Estimated by a model fitted to DFT

HfSiO4 (I41/amd), Y on Hf's site next to interstitial Cu
functional: surrogate HSE06
E_bind (isolated defects minus complex) for neutral pair from neutral constituents: 6.45 eV

zincblende cadmium telluride (F4̄3m), interstitial vanadium diffusion, charge state +2
functional: estimated r2SCAN
migration barrier: 0.99 eV

zinc-blende SiGe (F-43m), P on Ge's site next to Se on Si's site, an ordered alloy
functional: ML-predicted HSE06
remark: shallow levels aren't counted
acceptor ionization energy (0/-1): 1.06 eV

4H-silicon carbide (P6₃mc), O-on-C substitution next to a Zn-on-C substitution (OC–ZnC)
functional: ML-estimated HSE06
E_bind (isolated defects minus complex) for (O_C–Zn_C)⁰ from O_C⁺² + Zn_C⁻²: 2.45 eV

silicon-I, substitutional Sc impurity next to O in an interstitial position (Sc_Si–Oᵢ)
functional: ML-predicted HSE06
remark: shallow levels aren't counted
charge-state transition level (+1/0) referenced to the VBM: 0.5 eV

zincblende indium phosphide, As-on-In substitution next to a N-on-P substitution (AsIn–NP)
functional: surrogate HSE06
E_bind (isolated defects minus complex) for neutral pair from neutral constituents: 0.62 eV

bixbyite In2O3 (Ia-3), Be on In's site next to interstitial O
functional: estimated HSE06
remark: shallow levels aren't counted
acceptor ionization energy (0/-1): 1.77 eV

fcc rhodium (Fm3̄m), V_Rh-mediated S_Rh diffusion
functional: ML-r2SCAN
migration barrier: 1.18 eV

tetragonal zirconia (P4₂/nmc), interstitial Ga (Gaᵢ) diffusion, charge state +1
functional: ML-predicted r2SCAN
migration barrier: 1.58 eV

rutile tin dioxide (P4₂/mnm), interstitial S (Sᵢ) diffusion, charge state -2
functional: ML-estimated r2SCAN
migration barrier: 0.47 eV

orthorhombic disilicon dinitride oxide (Cmc2₁), V_N-mediated C_N diffusion, charge state -2
functional: surrogate HSE06
migration barrier: 4.47 eV

theta-Al2O3 (C2/m), Ge on Al's site next to Zr on Al's site
functional: ML-estimated HSE06
remark: shallow levels aren't counted
charge-state transition level (-1/-2) referenced to the VBM: 6.19 eV